Output of a DFT surrogate for real and hypothetical materials (not first-principles results)

Crystal, Symmetry, System, Method, Remark, Result
CuBe₂AlTe₄, I-42m, temperature: 300, ML-r²SCAN+rVV10, -, "isotropic average of the lattice thermal conductivity tensor at 300 K without isotopic disorder (phonon Boltzmann equation, r2SCAN meta-GGA) 22.8 W/m·K"
AgSn₂PSe₄, I-42m, -, ML-r²SCAN, -, effective mass of holes 0.41 m_0
AlAu on amorphous HfO2 with 7 O/nm² between them, -, -, ML-r²SCAN, a learned potential made the glass; this method failed a lab check, effective work function 4.02 eV
Li₂BeGeS₄, Pna2₁, -, ML-r²SCAN, -, bulk modulus K 49.4 GPa
AgHg₂InS₄(0 0 1), I-42m, from the bulk band edges, ML-r²SCAN+rVV10, -, valence band maximum below the vacuum level 5.58 eV
Sr₂Ti₃Nb₄PoO₂₀, Cmcm, -, ML-r²SCANh, without LO-TO splitting, highest Γ-point phonon frequency 941 1/cm
a-(CaO)₀.₆₇₅(Ta₂O₅)₀.₂₃₈(P₂O₅)₀.₀₈₆, -, -, ML-r²SCAN+rVV10, a learned potential made the glass, Young modulus 74 GPa
Bi₁₄CrO₂₄, P1, at 300 kelvin, ML-r²SCAN, -, lattice thermal conductivity κ_pure of isotopically pure material 0.71 W/m·K
"LaRh₂(110) on top of cubic ZrO₂(111), lattice match 3", -, -, ML-r²SCAN+rVV10 with HSE06 band edges, this method failed a lab check, electron barrier height 1.24 eV
RbPPbSe₃S(1 1 2), P-1, -, ML-r²SCAN+rVV10, -, valence band maximum below the vacuum level 5.26 eV
Zr₇Pt₂As₂(1 0 1), C2/m, -, ML-r²SCAN, -, E_vac − EF 3.76 eV
LiCaGaN₂, C2/m, -, ML-r²SCAN, -, modulus of rigidity 76 GPa
a-Mo₅₉Cu₆Si₉N₂₆, -, -, ML-r²SCAN, a learned potential made the glass; the modulus is about 15% above a fully relaxed glass's, Young modulus 200 GPa
Sn, I41/amd, dilute Sb solute, ML-r²SCAN, -, solution energy relative to the elemental solute 0.15 eV
ML WSi₂N₄/CoSi₂(111) interface, -, -, ML-r²SCAN+rVV10 with HSE06 band edges, this method failed a lab check, electron barrier height 1.93 eV
TaTe₄Br (2L), -, -, ML-r²SCAN+rVV10, this method failed a lab check, interlayer separation energy 0.300 J/m²